Output of a DFT surrogate (not first-principles results)

We ran ML-DFT (r2SCAN) on Hf₅Ta₂N₁₀ (C2/m) and found that its E_form is -1.6 eV atom⁻¹.
We ran ML-DFT (r2SCAN) on K₃RhO₃ (P1̄) and found that its E_form is -1.3 eV atom⁻¹.
We ran ML-DFT (r2SCAN) on V₅Ru (Imma) and found that its E_form is -0.2 eV atom⁻¹.
When C3H3NOS2 (P21/c) is calculated with ML-DFT (r2SCAN), the E_form is -0.2 eV atom⁻¹.
We ran ML-DFT (r2SCAN) on Re2OsCu (Cmcm) and found that its E_form is 0.1 eV atom⁻¹.
We ran ML-r2SCAN+rVV10 on Rb₂NbSe₂S (C2/m) and found that its E_form is -1.3 eV atom⁻¹.
We ran ML-DFT (r2SCAN) on InMnIr2 (Cmcm) and found that its E_form is -0.3 eV atom⁻¹.
When Ba3Pd2S (Cmmm) is calculated with ML-DFT (r2SCAN), the E_form is -1.1 eV atom⁻¹.
We ran ML-DFT (r2SCAN) on BaMn₂Zn₃Pd₅ (P3̄m1) and found that its E_form is -0.5 eV atom⁻¹.
We ran ML-DFT (r2SCAN) on K₅Mo₄AsO₁₆ (P1̄) and found that its E_form is -2.2 eV atom⁻¹.
When SrAg₃Co₄O₁₂ (Im3̄) is calculated with ML-r2SCAN+U, the E_form is -1.0 eV atom⁻¹.
We ran ML-DFT (r2SCAN) on MnCo₃Sb₁₂ (R3̄) and found that its E_form is -0.1 eV atom⁻¹.